Estimated by a model fitted to DFT

ML-estimated r2SCAN gives Ge interstitial migration in bulk 2H-WS₂ (doubly negative) a migration barrier of 1.07 eV.
ML-predicted r2SCAN predicts that migration of the Fe_Zr–V_Zr pair in tetragonal ZrO₂ (triply negative) has a migration barrier of 2.84 eV.
ML-estimated r2SCAN predicts that La interstitial migration in zinc-blende BN (triply positive) has a migration barrier of 3.07 eV.
ML-r2SCAN gives Fe interstitial migration in monoclinic HfO₂ (net charge +4) a migration barrier of 3.06 eV.